Crystal; Method; Remark; Total dielectric constant (electronic + ionic)
amorphous In78Ga14Sn8 oxide; ML-r2SCAN meta-GGA; a learned potential made the glass; 15.6
amorphous Hf49Ti34Al17 oxide; ML-r2SCAN meta-GGA; a learned potential made the glass; 19.9
amorphous Ta₂O₅–SrO (70.9 mol% Ta₂O₅, 29.1 mol% SrO); ML-r2SCAN meta-GGA; a learned potential made the glass; 17.8
amorphous La₂O₃–ZrO₂–SiO₂ (30.7 mol% La₂O₃, 36.6 mol% ZrO₂, 32.7 mol% SiO₂); ML-r2SCAN meta-GGA; a learned potential made the glass; 19.1
amorphous Al₀.₆Zr₀.₄O₀.₉₄N₀.₅₁; ML-r2SCAN meta-GGA; a learned potential made the glass; 16.4
amorphous HfO₂–Ta₂O₅–Al₂O₃–ZrO₂ (56.4 mol% HfO₂, 21.5 mol% Ta₂O₅, 12.8 mol% Al₂O₃, 9.4 mol% ZrO₂); ML-r2SCAN meta-GGA; a learned potential made the glass; 17.2
amorphous Ta₅₃Te₃₁Se₁₆ (at.%); ML-r2SCAN meta-GGA; a learned potential made the glass; 19.2
amorphous Ti35Ni25Lu24B16 oxide; ML-r2SCAN meta-GGA; a learned potential made the glass; 16.4
amorphous SiO₂–GeO₂–Al₂O₃ (88.3 mol% SiO₂, 10.2 mol% GeO₂, 1.5 mol% Al₂O₃); ML-r2SCAN meta-GGA; a learned potential made the glass; 3.99
amorphous Y71Hf22Ga7 oxide; ML-r2SCAN meta-GGA; a learned potential made the glass; 18.6
amorphous Si63Ni24Ge13 oxide; ML-r2SCAN meta-GGA; a learned potential made the glass; 5.06
amorphous Si52Zr48 oxynitride with 12% N; ML-r2SCAN meta-GGA; a learned potential made the glass; 11.6
amorphous SiO₂–B₂O₃–MgO (83.9 mol% SiO₂, 7.5 mol% B₂O₃, 8.6 mol% MgO); ML-r2SCAN meta-GGA; a learned potential made the glass; 4.12
amorphous HfO₂–Bi₂O₃–ZrO₂ (58.6 mol% HfO₂, 14.9 mol% Bi₂O₃, 26.4 mol% ZrO₂); ML-r2SCAN meta-GGA; a learned potential made the glass; 22.7
amorphous Si₀.₆₃Ba₀.₂₁La₀.₁₆O₁.₄N₀.₂₁; ML-r2SCAN meta-GGA; a learned potential made the glass; 10.5
amorphous Zr₀.₄₃Al₀.₃₇La₀.₂O₀.₇₅N₀.₆₄; ML-r2SCAN meta-GGA; a learned potential made the glass; 21.4